Calculated results with some random noise added

According to approximate HSE, substitutional Zn on the Y site (ZnY) in C-type yttria has an acceptor ionization energy (-/0) of 1.46 eV. At the approximate HSE level, Zn on Ga's site next to interstitial Li in β-Ga2O3 (C2/m) shows a (+/2+) thermodynamic transition level above the valence band edge of 0.25 eV. At the approximate HSE level, the N–Sc complex (NO–ScHf) in monoclinic ordered Hf₀.₅Zr₀.₅O₂ (Pc) (ordered alloy) shows an E_bind ((N_O–Sc_Hf)••• from N_O•••• + Sc_Hf′, positive = bound) of 1.28 eV. At the approximate r²SCAN level, Mn migration by the interstitial mechanism in GaP (F-43m) (zinc-blende, charge +2, unpaired electrons: 5) shows a 3D migration barrier of 1.27 eV. According to approximate HSE, the Mg–vacancy complex (MgAl–VO) in sapphire (aluminum oxide) (remark: at or just beyond a band edge in HSE06) has a (3-/-) thermodynamic transition level above the valence band edge of 8.25 eV. According to approximate HSE, the C–Sc complex (CGa–ScGa) in α-gallium nitride has a (+/2+) thermodynamic transition level above the valence band edge of 0.02 eV. At the approximate HSE level, the C–S complex (CSi–SO) in α-quartz silica (remark: C_Si–S_O can rearrange into a lower defect) shows an E_bind ((C_Si–S_O)′ from C_Si× + S_O× + e⁻, positive = bound) of 1.18 eV. At the approximate HSE level, the Ge–Mg complex (GeSi–MgSi) in beta-silicon nitride shows an E_bind (neutral pair from neutral constituents, positive = bound) of 0.63 eV. According to approximate HSE, the Be–Be complex (BeB–BeB) in cubic boron arsenide (F4̄3m) has an E_bind (Fermi energy at the conduction band edge, positive = bound) of -0.42 eV. According to approximate r²SCAN, migration of the Br interstitial in rutile tin dioxide (q=-1) (remark: In r2SCAN a form with the displaced host atom further from the guest, or the host further rearranged, lies up to 0.5 eV below the lowest compact form) has a [0 0 1] migration barrier of 0.35 eV. According to approximate HSE, the O–vacancy complex (OC–VSi) in 4H-silicon carbide (P6₃mc) (remark: v_Si can rearrange into a lower defect) has an E_bind (neutral pair from neutral constituents, positive = bound) of 5.74 eV. According to approximate HSE, the Si–Si complex (SiB–SiB) in zincblende boron nitride has an E_bind ((Si_B–Si_B)× from Si_B′ + Si_B•, positive = bound) of 2.44 eV.